Estimates for ideal, clean interfaces

Task: estimate the ML-predicted r²SCAN+rVV10 result for the La(111)–MoO2(010) (tugarinovite type) interface (remark: this method has passed no lab check, and failed one on pairs that react).
Answer: work of separation 3.21 J/m²

Task: estimate the ML-predicted r²SCAN+rVV10 result for NaCl(110) (Fm-3m) with a Co2FeAl(110) (Fm-3m) overlayer (remark: this method failed a lab check: work of separation).
Answer: work of separation 0.59 J/m²

Task: estimate the ML-predicted r²SCAN+rVV10 result for Sr3BiN(110) (Pm-3m) with a Ba2ZnN2(110) (I4/mmm) overlayer.
Answer: work of separation 0.72 J/m²

Q: What does ML-predicted r²SCAN+rVV10 give for R-3m PdCoO2(01-12) on I41/amd Sn(100)?
A: The work of separation is 1.55 J/m².

Task: estimate the ML-predicted r²SCAN+rVV10 result for Tl2O(0001) (R-3m) with a Ca2Pt3O8(0001) (R-3m) overlayer.
Answer: work of separation 0.49 J/m²

Task: estimate the ML-predicted r²SCAN+rVV10 result for Co2B(211) (I4/mcm) with a RhTe(10-11) (P6_3/mmc) overlayer.
Answer: work of separation 3.12 J/m²

Q: What does ML-predicted r²SCAN+rVV10 give for AgLaOS(102) (P4/nmm) with a Co2Al9(001) (P2_1/c) overlayer (remark: this method failed a lab check: work of separation)?
A: The work of separation is 1.57 J/m².

Task: estimate the ML-predicted r²SCAN+rVV10 result for ZrS3(001) (P2_1/m) with an OsP2(010) (Pnnm) overlayer.
Answer: work of separation 0.45 J/m²

Task: estimate the ML-predicted r²SCAN+rVV10 result for TbTe(100) (Fm-3m) with an Y5Si3(10-10) (P6_3/mcm) overlayer.
Answer: work of separation 1.47 J/m²

Task: estimate the ML-predicted r²SCAN+rVV10 result for GdTaO4(001) (P2/c) with an YPt2(100) (Fd-3m) overlayer (remark: this method failed a lab check: work of separation).
Answer: work of separation 1.54 J/m²

Q: What does ML-predicted r²SCAN+rVV10 give for PbTe(110) (Fm-3m) with a Cu2CdSnTe4(001) (I-42m) overlayer?
A: The work of separation is 0.51 J/m².

Q: What does ML-predicted r²SCAN+rVV10 give for FeNi(001) (P4/mmm) with a TaRu(111) (P4/mmm) overlayer?
A: The work of separation is 4.23 J/m².

Task: estimate the ML-predicted r²SCAN+rVV10 result for K3Sb(0001) (P6_3/mmc) with an YPt3(110) (Pm-3m) overlayer (remark: this method failed a lab check: work of separation).
Answer: work of separation 1.46 J/m²

Q: What does ML-predicted r²SCAN+rVV10 give for P4/nmm NdOCl(001) on R-3c Al2O3(0001)?
A: The work of separation is 0.56 J/m².

Q: What does ML-predicted r²SCAN+rVV10 give for Cmcm Pd3S(110) on Im-3m Mo(110)?
A: The work of separation is 3.93 J/m².

Task: estimate the ML-predicted r²SCAN+rVV10 result for NbN(10-10) (P-6m2) with a TiC(100) (Fm-3m) overlayer.
Answer: work of separation 1.19 J/m²

Q: What does ML-predicted r²SCAN+rVV10 give for Sr2SnS4(010) (Ama2) with a CsS(101) (Immm) overlayer?
A: The work of separation is 0.65 J/m².

Q: What does ML-predicted r²SCAN+rVV10 give for the CuPd(110)–Ca-terminated CaTiO3(010) (orthorhombic perovskite type) interface (remark: this method failed a lab check: a work of adhesion's change between two substrates)?
A: The work of separation is 1.09 J/m².

Task: estimate the ML-predicted r²SCAN+rVV10 result for Cu2SnTe3(121) (Imm2) with an YCo5(0001) (P6/mmm) overlayer.
Answer: work of separation 2.03 J/m²

Q: What does ML-predicted r²SCAN+rVV10 give for Hf2N2S(0001) (P-3m1) with a GeSb2Te4(0001) (R-3m) overlayer?
A: The work of separation is 0.31 J/m².

Q: What does ML-predicted r²SCAN+rVV10 give for P4/mmm TaRu(101) on Fd-3m YIr2(111)?
A: The work of separation is 4.27 J/m².

Task: estimate the ML-predicted r²SCAN+rVV10 result for the Tl(0001)–Si-terminated Mo5Si3(110) (W5Si3 type) interface (remark: this method has passed no lab check, and failed one on pairs that react).
Answer: work of separation 1.2 J/m²

Q: What does ML-predicted r²SCAN+rVV10 give for K2Pt(111) (Fm-3m) with a WN(0001) (P-6m2) overlayer (remark: this method failed a lab check: work of separation)?
A: The work of separation is 1.47 J/m².

Task: estimate the ML-predicted r²SCAN+rVV10 result for R-3m RbHoS2(0001) on R3m InSe(0001).
Answer: work of separation 0.21 J/m²